A fitted model's guesses for possibly hypothetical materials.

We ran ML-r2SCAN+rVV10 on amorphous AlSiO$_x$N$_y$ (Al:Si = 71:29, O:N = 95:5) (remark: a learned potential made the glass) and found that its ρ is 2.9 g/cc.

When amorphous As57Te43 is calculated with ML-r2SCAN+rVV10 (remark: a learned potential made the glass), the Young's modulus is 21 GPa.

When amorphous SiMgO$_x$N$_y$ (Si:Mg = 86:14, O:N = 71:29) is calculated with ML-r²SCAN (remark: a learned potential made the glass), the predicted E$_g$ including tail states is 3.7 eV.

When the I4$_1$/amd ScVO$_4$(101)/Fddd InOF(011) heterojunction is calculated with ML-r2SCAN+rVV10 with HSE06 band edges, the valence-band edge of ScVO$_4$ above that of InOF is 0.2 eV.

We ran ML-r2SCANh on monoclinic SrZn$_2$Ga$_2$N$_4$ [Cm, #8] and found that its formation enthalpy is -0.5 eV/atom.

We ran ML-HSE on monoclinic NbTeS$_4$ [P2$_1$/c, #14] and found that its predicted E$_g$ is 0.0 eV.

We ran ML-r2SCAN+D3 on amorphous Ge$_{0.1}$Si$_{0.06}$Te$_{0.84}$ (remark: a learned potential made the glass) and found that its ΔE$_f$ is 0.1 eV/atom.

We ran ML-r2SCAN+rVV10 on a learned potential's paths on Ag vacancy hopping in monoclinic C$_4$H$_{12}$AgNSe$_5$ [Cc, #9] (ion charge: 1, path: the easiest) and found that its diffusion energy barrier is 0.3 eV.

We ran ML-r²SCAN on the (10-14) surface of Sc12MoN13 [R-3] and found that its workfunction is 2.8 eV.

We ran ML-r2SCAN+U on KFeAsO4 [R-3] and found that its shear modulus μ is 27 GPa.

We ran ML-r²SCAN on orthorhombic Sc$_2$AlPb [Amm2, #38] and found that its formation enthalpy is -0.5 eV/atom.

We ran ML-rev-vdW-DF2 on orthorhombic ClSe$_2$ [C222$_1$, #20] and found that its formation enthalpy is -0.1 eV/atom.

When Mo3CrC3 [Pmmn] is calculated with ML-r²SCAN, the formation enthalpy is 0.0 eV/atom.

When hexagonal Ba$_3$MgZnSb$_2$O$_{10}$ [P6$_3$/mmc, #194] is calculated with ML-r²SCAN, the optical dielectric constant calculated with r2SCAN is 3.8.

When H in an interstitial position (H$_\text{i}$) in tetragonal Bi$_2$OS$_2$ [P4/nmm, #129] (optimal growth conditions for forming the defect) is calculated with ML-r2SCAN+rVV10 with HSE06 band edges (remark: further charges may be stable), the formation energy (E$_F$ = E$_g$/2) is 0.5 eV.

When cubic Rb$_6$SrCl$_8$ [Fm-3m, #225] is calculated with ML-HSE, the predicted E$_g$ is 6.4 eV.

When R-3m TlErS2(0001) on Fm-3m Au(100), fit 2 is calculated with ML-r2SCAN+rVV10 (remark: this method failed a lab check), the ideal work of separation is 0.7 J m-2.

When the Fm-3m PbSe(100)/P6$_3$mc ZnO(11-20) heterojunction is calculated with ML-r2SCAN+rVV10 with HSE06 band edges, the valence-band edge of PbSe above that of ZnO is 2.0 eV.

When Ra$_\text{i}$ migration in hexagonal RaGa$_2$O$_4$ [P6$_3$22, #182] (ion charge: 2, path: the easiest) is calculated with ML-HSE06 on a learned potential's paths, the diffusion energy barrier is 0.7 eV.

When rhombohedral ZrNbSbN [R3m, #160] is calculated with ML-r²SCAN, the predicted E$_g$ is 0.0 eV.

We ran ML-r2SCAN+rVV10 on amorphous Si67P33 oxide (remark: a learned potential made the glass) and found that its Young's modulus is 60 GPa.

We ran ML-r2SCAN+rVV10 on monoclinic Mg(SeH)I [C2/m, #12] and found that its hole effective mass is 1.1 m_e.

When tetragonal HfNi$_{14}$Si [P4/mmm, #123] is calculated with ML-r²SCAN, the electrical resistivity at 300 K is 22 μΩ·cm.

When the a-La$_{0.9}$Sc$_{0.1}$O$_{1.5}$/single-layer WSe$_2$ insulator-semiconductor interface is calculated with ML-r2SCAN with hybrid band edges (remark: a learned potential made the glass; this method failed a lab check), the conduction band offset (CBO, La$_{0.9}$Sc$_{0.1}$O$_{1.5}$ relative to WSe$_2$) is 3.1 eV.

When NaCa2Sc2AsS4 [C2/m] is calculated with ML-r2SCAN+rVV10, the shear modulus μ is 47 GPa.

We ran ML-r2SCAN+rVV10 on monoclinic Ir$_2$SiO$_7$ [P2$_1$, #4] and found that its compression modulus is 175 GPa.

We ran ML-r2SCAN+rVV10 on the (101) monoclinic TiRu$_2$P$_3$ surface [P2$_1$/m, #11] and found that its E$_{surf}$ is 1.6 J m-2.

When amorphous As53Ge16Te23S8 is calculated with ML-r2SCAN+rVV10 (remark: a learned potential made the glass), the Young's modulus is 26 GPa.

We ran ML-r2SCAN+rVV10 with HSE06 band edges on Pnma Ni$_2$Si(100) on Fd-3m N(100), fit 4 (remark: this method failed a lab check) and found that its barrier height Φ$_{Bn}$ is 3.7 eV.

When Pnma LaScO3(100) on P63/mmc MoSe2(0001) is calculated with ML-r2SCAN+rVV10 (remark: this method failed a lab check), the ideal work of separation is 0.4 J m-2.

When amorphous Si73K13P11Na3 oxide is calculated with ML-r²SCAN (remark: a learned potential made the glass), the static dielectric constant is 4.7.

When trigonal LiTbTe$_2$ [P-3m1, #164] is calculated with ML-HSE (remark: 4f levels left out), the predicted E$_g$ is 1.4 eV.